Approximate values from a learned model for real and hypothetical materials (not calculations):

ML-DFT (r2SCAN) predicts that VPt6Pd (space group P4/mmm) has a shear modulus of 87 GPa.

ML-r2SCAN+rVV10 gives Fe(110)/MoSi2(001) (remark: this method failed a lab check) a work of separation of 4.28 J/m².